Neural-network predictions (not first-principles results):

We ran ML-r2SCAN meta-GGA on ScU2Ni4Ge4 (Immm, no. 71) and found that its opaque-surface solar absorptance α_sol is 47.6 %.